At the ML-r2SCAN meta-GGA level, Pd6Au3Te in P2/m shows a free-carrier plasma frequency of 3.9 eV.

At the ML-r²SCAN+rVV10 level, Rb$_{2}$Al$_{2}$Sb$_{2}$O$_{7}$ in No. 164 shows an average lattice thermal conductivity κ$_{L}$ at 300 K without isotope scattering (Boltzmann transport equation, r2SCAN) of 2.8 W/(m K).

At the ML-r2SCAN meta-GGA level, Bi$_{25.4}$Zr$_{7.9}$Ba$_{6.3}$O$_{60.3}$ glass (remark: a learned potential made the glass) shows an ε$_{s}$ of 21.

At the ML-r2SCAN meta-GGA level, LaSc3Ag15Ir3 in P-6m2 shows an estimated E$_{g}$ of 0.0 eV.

At the ML-r2SCAN meta-GGA level, a neutral O vacancy in Li5BeVSiO8 in P-42m (O-rich) shows a ΔE$_{f}$ of 5.7 eV.

According to ML-r2SCAN meta-GGA, a dilute Mn solute in hcp osmium has a heat of solution ΔH$_{sol}$ from the pure element of 0.4 eV.

According to ML-r2SCAN meta-GGA, Li$_{6}$Mn$_{2}$ON$_{2}$S in No. 100 (at 300 K) has a phonon thermal conductivity of the isotopically pure crystal of 5 W/(m K).

At the ML-r2SCAN meta-GGA level, CdGeIrO$_{5}$ in No. 15 shows a hole effective mass m$_{h}$* of 1.7 m₀.

According to ML-r2SCAN meta-GGA, Sr$_{2}$VCrClO$_{8}$ in No. 44 has an estimated E$_{g}$ of 1.8 eV.

At the ML-r²SCAN+rVV10 level, Si$_{22.8}$Ba$_{13.2}$Zr$_{4}$O$_{46.9}$N$_{13.2}$ glass (remark: a learned potential made the glass) shows a ρ of 4.0 g/cc.

At the ML-r2SCAN meta-GGA level, AgPdGaO$_{4}$ in No. 74 shows a hole effective mass m$_{h}$* of 2.4 m₀.

According to ML-r²SCAN+rVV10 with HSE06 band edges, ScPdSb (110) (F-43m) on top of KBr (100) (Fm-3m) has a VBO (ScPdSb − KBr) of 4.6 eV.

At the ML-r²SCAN+rVV10 level, Mg (0001) (P6$_{3}$/mmc)/CaO (100) (Fm-3m) (remark: this method failed a lab check) shows a work per unit area to separate the interface into two free surfaces of 0.6 J m-2.

According to ML-r2SCAN meta-GGA, largely disordered HfRu in contact with a-SiO$_{2}$ (remark: a learned potential made the glass; this method failed a lab check) has an eWF of 3.8 eV.

At the ML-r2SCAN meta-GGA level, SrHg(SeO4)2 in P3m1 shows an electron band mass of 0.5 m₀.

According to ML-r²SCAN+D4, BiCuO$_{2}$Cl in No. 11 has a B$_{0}$ of 54 GPa.

According to an ML model of the study of adsorption in HSE06 (starting from r²SCAN's structures), AuGa(011) in No. 62 has a HSE06 adsorption energy of O of 0.8 eV.

At the ML-r²SCAN and PBEsol+U level, CrAsTe in No. 198 shows a high-frequency dielectric constant of 21.

At the ML-r²SCAN+rVV10 level, ZnBe$_{2}$S$_{3}$ in No. 5 (temperature: 300) shows an average lattice thermal conductivity κ$_{L}$ at 300 K without isotope scattering (Boltzmann transport equation, r2SCAN) of 24 W/(m K).

At the ML-r2SCAN meta-GGA level, TaW$_{2}$O$_{6}$ in No. 193 shows a rigidity modulus of 111 GPa.

At the ML-r²SCAN+rVV10 level, Hf$_{27.5}$Y$_{3.4}$Zr$_{3.1}$O$_{66.1}$ glass (remark: a learned potential made the glass) shows a ρ of 8.8 g/cc.

According to ML-r²SCAN+rVV10, a dilute Pd solute in arsenic in No. 166 has a heat of solution ΔH$_{sol}$ from the pure element of 0.0 eV.

At the ML-r²SCAN with HSE06 band edges level, SiGe (001) covered by TaCr$_{2}$ (remark: this method failed a lab check) shows a barrier height Φ$_{Bn}$ of 0.6 eV.

According to ML-r²SCAN+rVV10, CuAu(101) on BaF2(111) (fluorite structure) (remark: this method failed a lab check) has a reversible work per unit area to separate the interface into two free surfaces of 0.5 J m-2.

According to ML-r2SCAN meta-GGA, Si$_{17}$Al$_{17}$Ti$_{2.2}$O$_{63.8}$ glass (remark: a learned potential made the glass) has an E$_{form}$ of -3.0 eV per atom.

According to an ML model of a learned potential, Si$_{16.4}$Ta$_{14.5}$O$_{69.1}$ glass has a ρ of 4.4 g/cc.

At the ML-DFT-LDA level, YGa$_{3}$(211) in No. 221 shows an electron work function of 4.0 eV.

According to ML-r²SCAN+rVV10, a two-layer CaHCl slab (remark: this method failed a lab check) has an energy per unit area required to separate the layers of 0.36 J m-2.

According to ML-r²SCAN+rVV10 with HSE06 band edges, Fm-3m ErSb(100) on I-43d Th3P4(100) (remark: this method failed a lab check; 4f levels left out) has a barrier height Φ$_{Bn}$ of 0.0 eV.

At the ML-r²SCAN+rVV10 with HSE06 band edges level, GeTe (100) (Fm-3m) on top of Ca$_{3}$BiN (110) (Pm-3m) shows a VBO (GeTe − Ca$_{3}$BiN) of -0.5 eV.

At the ML-r²SCAN+D3 level, GaTeSe glass (atomic ratio Ga:Te:Se = 4:6:90) (remark: a learned potential made the glass) shows an E$_{form}$ of 0.0 eV per atom.

According to ML-DD-r²SCANH with spin-orbit coupling, cesium metaphosphate in No. 14 has an estimated E$_{g}$ of 9.6 eV.